Learned estimates of DFT results for materials that may not exist:

[ML-r2SCAN+rVV10] Sc3AlTe6 (scandium aluminum telluride) in Cmc21: hole mass = 0.50 m_e
[ML-r2SCAN with hybrid band edges] amorphous Er2Si2O7 on monolayer MoS2 (remark: a learned potential made the glass; this method failed a lab check; 4f levels left out): electron barrier = 2.94 eV
[ML-r2SCAN+rVV10] As4BeGa2Si in I-42m: mean lattice thermal conductivity with one isotope of each element at 300 K by the Boltzmann equation in r2SCAN = 48 W/(m K)
[ML-r2SCAN] Li2O11Si4Ti in I4/m: mean electron effective mass = 13.3 electron masses